Approximate values from a learned model for known or invented materials (not calculations)

ML-r2SCAN+rVV10 predicts that the (22-1) surface of Cd2Sb2AsI [C2/c] has a surface energy per unit area of 0.47 J/m2.
ML-r2SCAN meta-GGA gives FeAsP [Pmn2$_1$, No. 31] an effective mass of holes of 1.96 m₀.
ML-r2SCAN meta-GGA predicts that a (114)-oriented surface of HfSnO$_4$ [I4$_1$md, No. 109] (from the bulk band edges) has an ionization potential (IP) of 7.75 eV.
ML-r2SCAN meta-GGA gives CaLaNiCu [Amm2, No. 38] a modulus of rigidity of 17.8 GPa.
ML-r2SCAN+rVV10 predicts that amorphous Ge19Sb21Se17Si43 (remark: a learned potential made the glass) has a mass per unit volume of 4.33 g cm⁻³.
ML-r2SCAN with HSE06 band edges predicts that Be on In's site in In3AlO6 [R-3] (in the growth that favours it most) (remark: further charges may be stable) has a defect formation energy at mid-gap of 2.21 eV.
ML-r2SCAN+rVV10 gives amorphous Fe45Ba32Hf23 oxide (remark: a learned potential made the glass) a mass per unit volume of 6.13 g cm⁻³.
ML-r2SCAN with HSE06 band edges gives ZrNi2Ga on InAlAs2(001) (remark: this method failed a lab check) a Schottky barrier to the conduction band of 0.38 eV.
ML-r2SCAN+U predicts that a (131)-oriented surface of K$_2$Mn$_3$F$_8$ [C2/m, No. 12] has an ionization potential (IP) of 5.01 eV.
ML-r2SCAN, averaged at 300 K, over all directions predicts that AgGaOS [P2$_1$/c, No. 14] has an average effective mass of holes of 1.56 m₀.
ML-r2SCAN meta-GGA predicts that a neutral vacancy on the B sublattice in FeGaB [P2/c, No. 13] (B-rich growth conditions) has a formation energy of 0.87 eV.
an ML model of the study of adsorption in HSE06+D4 (starting from r2SCAN's structures) predicts that a (110)-oriented surface of V$_4$Fe$_5$ [I4/mmm, No. 139] has a ΔE$_{ads}$ of H (HSE06-D4) of -1.07 eV.
ML-r2SCAN meta-GGA gives an AlRh gate on amorphous ZrO$_2$ (remark: a learned potential made the glass; this method failed a lab check) an eWF of 4.07 eV.
ML-r2SCAN meta-GGA gives Tl-doped Ni at 400 K a Gibbs free energy of grain boundary segregation of -0.99 eV.
ML-r2SCAN with HSE06 band edges predicts that N incorporated on the Ca sublattice in Ca$_3$(AsO$_4$)$_2$ [R$\bar{3}$m, No. 166] (remark: further charges may be stable) has an acceptor level (0/-) above E$_v$ of 2.83 eV.
ML-r2SCAN+rVV10 with HSE06 band edges predicts that monolayer ZrS3 on Au(110) (remark: this method failed a lab check) has a Schottky barrier to the conduction band of 0.11 eV.